These calculated values have been blurred a little, so none is exact

approximate HSE06 predicts that the N_O-Si_Hf pair in polar orthorhombic HfO2 (remark: some electrons of N_O–Si_Hf(-2) may be the host's own; some electrons of N_O–Si_Hf(-3) may be the host's own) has a thermodynamic charge transition level (-2/-3) from the valence band of 5.54 eV.
approximate HSE06 predicts that substitutional Ge on the Ga site paired with one N atom in an interstitial position at nearest-neighbour distance in wurtzite GaN in P63mc has a transition level above valence band (+2/+1) of 1.05 eV.
approximate HSE06 gives a missing Al atom in alpha-Al2O3 in R-3c (remark: the host may rearrange around v_Al(+1); v_Al can rearrange into a lower defect) a transition level above valence band (+1/0) of 0.47 eV.